Surrogate-model predictions

Pb(111) [Fm-3m] with a VIr3(111) [Pm-3m] overlayer
functional: surrogate r2SCAN+rVV10
work of separation: 2.56 J/m²

Cu2CdSiTe4(001) [I-42m] with a Cu2ZnSiTe4(001) [I-42m] overlayer
functional: surrogate r2SCAN+rVV10
work of separation: 0.58 J/m²